# Predictions of a model fitted to DFT for materials that may not exist

Within ML-r2SCAN, the (102) face of TlCrS2 in I-42d, tetragonal (from the bulk band edges) is found to have an ionization energy of 5.2 eV.

The (100) face of CuO2 in C2/c, monoclinic (from the bulk band edges) was studied in ML-HSE06, where its ionization energy equals 7.3 eV.

Within ML-r2SCAN, the (110) face of Sr2Li2FeH8 in Pbam, orthorhombic (from the bulk band edges) is found to have an ionization energy of 3.2 eV.

The (11-20) face of SiO in R-3, rhombohedral (from the bulk band edges) was studied in ML-HSE06, where its ionization energy equals 5.4 eV.

Within ML-HSE06, the (111) face of NaHgAuF6 in Pm-3m, cubic (from the bulk band edges) is found to have an ionization energy of 9.2 eV.

The (011) face of AgNiF3 in Pnma, orthorhombic (from the bulk band edges) was studied in ML-r2SCAN+U+rVV10, where its ionization energy equals 6.7 eV.

Within ML-r2SCAN, the (102) face of La3SbO7 in P-1, triclinic (from the bulk band edges) is found to have an ionization energy of 5.9 eV.

Within ML-r2SCAN+U, the (11-1) face of AcCrF6 in C2/m, monoclinic (from the bulk band edges) is found to have an ionization energy of 7.5 eV.